| formula | space group | method | bulk modulus B [GPa] |
|---|---|---|---|
| ZnCu2H13C11N13O15 | P1 | ML-r2SCAN | 22.3 |